Surrogate-model predictions (not first-principles results)

ML-r²SCAN+rVV10 with HSE06 band edges predicts that 1L ZrS₃ on a ZrSiTe electrode (remark: this method failed a lab check) has an n-type barrier height of 0.3 eV.